{"compound": "AgY3O6", "space_group": "P-1", "method": "ML-r2SCAN", "static dielectric constant": 15.0}
{"compound": "NaBF4", "space_group": "P3121", "method": "ML-r2SCAN", "static dielectric constant": 4.42}